Machine-learning estimates, not calculations

c-In2O3, gallium–strontium defect pair (Ga(O)–Sr(In)); estimated hybrid DFT (HSE06) (remark: shallow levels aren't counted); (4+/2+) charge transition level below the CBM 0.84 eV
wurtzite AlN, lithium–manganese defect pair (Li(Al)–Mn(Al)); surrogate hybrid DFT (HSE06) (remark: shallow levels aren't counted); (-/2-) charge transition level above the VBM 2.42 eV